Estimated by a model fitted to DFT

## rutile SnO2 in P42/mnm, extra, interstitial lithium atom beside interstitial chlorine
estimated HSE06 results
equilibrium binding energy at mid-gap: -0.06 eV

## HfZrO4 in Pc, interstitial Cu atom paired with an interstitial H atom at nearest-neighbour distance, an ordered alloy
estimated HSE06 results
binding energy of the complex formed via Cu_i(+1) + H_i(-1) → Cu_i–H_i(0): 0.54 eV

## bixbyite In2O3, single N atom replacing O paired with Sc at a site normally held by In at nearest-neighbour distance
ML-predicted HSE06 results
binding energy (positive if they attract) (N_O(0) + Sc_In(0) → N_O–Sc_In(0)): -0.06 eV

## wurtzite GaN, F_N-Cl_i complex
ML-HSE06 results
binding energy (positive if they attract) (Fermi level at the valence band's top): -0.68 eV